Rough figures, taken from calculations and perturbed at random

* monoclinic HfO2 in P21/c, calcium substituting for hafnium next to tin on the hafnium site: approximate HSE06 (remark: the host may rearrange around Ca_Hf–Sn_Hf(0)) (0/-2) level measured from the valence band maximum 1.34 eV